These calculated values have been blurred a little, so none is exact.

Question: For a complex of phosphorus at the carbon position and magnesium at the silicon position in 4H-SiC (P6_3mc, #186), what is the pair binding energy (energy cost of separating the pair) for neutral defects in approximate HSE06 hybrid DFT? Answer: 3.60 eV.
With approximate r2SCAN meta-GGA, the highest transition-state energy among solute hops for Va_Ti-mediated Co_Ti diffusion in hcp Ti (P6_3/mmc, #194) (remark: The search reached its limit of time before it had tried every likely hop, so a lower path is likelier than usual) is 1.24 eV.
Our approximate r2SCAN with HSE06 band edges estimate of the φ_Bn for ZrSi on top of Si(111), with B segregation (remark: this method failed its lab check) is about 0.8 eV.
Going by approximate r2SCAN meta-GGA, the barrier to migration along the (0 0 1) plane for diffusion of interstitial nickel in hexagonal BN (P6_3/mmc, #194, net charge 0) should be about 0.22 eV.
If you need the conduction-band edge of LaOCl above that of CdBr2 for a LaOCl/CdBr2 heterobilayer, approximate r2SCAN+rVV10 with HSE06 band edges gives 1.42 eV.
For Ga for Si in the film (site 2, with 2 Ti, 3 Ge and 1 Si as neighbours) at a contact of amorphous Ti0.33(Si,Ge)0.67 on Si0.5Ge0.5, sample 3, the approximate r2SCAN (VASP, relaxed) ΔΦ_Bn is 0.16 eV.
The entry for a (10-14) grain boundary in ruthenium where C atoms occupy voids 1 and 3 and O occupies void 2 records the approximate r2SCAN (VASP, on a learned potential's structure, coarse mesh) segregation energy per point defect as -1.2 eV.
The conduction-band edge of Mg(OH)2 above that of MoSe2 that approximate r2SCAN+rVV10 with HSE06 band edges assigns to a Mg(OH)2/MoSe2 heterobilayer is 2.82 eV.
Based on approximate HSE06 hybrid DFT, the energy change on moving the impurity from bulk silicon to the interface for interfacial Br_i in Si0.75Ge0.25/Si(110) (1.19×10¹⁴ cm⁻²) (remark: another sort of site lies lower; the alloy is an ordered stand-in) is estimated at -0.07 eV.
This section concerns the Si-on-Si0.75Ge0.25(001) heterojunction with C incorporated on an interfacial Ge or Si lattice site (0.41×10¹⁴ cm⁻²) (remark: the alloy is an ordered stand-in), whose change in band lineup (Si minus Si0.75Ge0.25) in approximate r2SCAN meta-GGA is 0.00 eV.
Question: For a MgAl2S4/MoTe2 heterobilayer (remark: this method failed a lab check: barrier for holes), what is the valence-band edge of MoTe2 above that of MgAl2S4 in approximate r2SCAN+rVV10 with HSE06 band edges? Answer: about 1.6 eV.
Method: approximate r2SCAN meta-GGA; property: metastable charge-state transition level (+5/+4) referenced to the VBM; structure: a complex of tantalum at the hafnium position and nitrogen at the oxygen position in monoclinic HfO2 (P2_1/c, #14) (remark: the host may rearrange around N_O–Ta_Hf(+5)); value: about 0.63 eV.
Density functional theory with approximate r2SCAN meta-GGA puts the migration barrier height along [1 0 1] for diffusion of interstitial tantalum in monoclinic ZrO2 (P2_1/c, #14, doubly positive, unpaired electrons: 1) at 2.1 eV.
The approximate HSE06 hybrid DFT value of the partition energy E_part (in In0.5Al0.5P − in In0.5Ga0.5P) for Si in place of Al, Ga or In at the interface of In0.5Al0.5P on In0.5Ga0.5P(001) (1.55×10¹⁴ per cm²) is about 0.24 eV.
